Approximate values from a learned model for known or invented materials

Na5Mo4AsO16 (P-1) was studied in ML-r2SCAN, where its modulus of rigidity equals 21.0 GPa.
Lu2MoWN4 (P-1) was studied in ML-r2SCAN, where its modulus of rigidity equals 160 GPa.
Within ML-r2SCAN, Be2CPN4 (C2/c) is found to have a modulus of rigidity of 160 GPa.
Within ML-r2SCAN, GaSbSe (Pnma) is found to have a modulus of rigidity of 14.7 GPa.
Within ML-r2SCAN, Mg3Sc3Ga12Ag2Pt2 (R-3m) is found to have a modulus of rigidity of 42.9 GPa.
CaScNi4 (F-43m) was studied in ML-PBEsol, where its modulus of rigidity equals 55 GPa.
Within ML-r2SCAN+rVV10, Rb3Y3US8 (R-3m) is found to have a modulus of rigidity of 24.2 GPa.
Within ML-r2SCAN, Sc6BP2Te3 (C2/m) is found to have a modulus of rigidity of 57 GPa.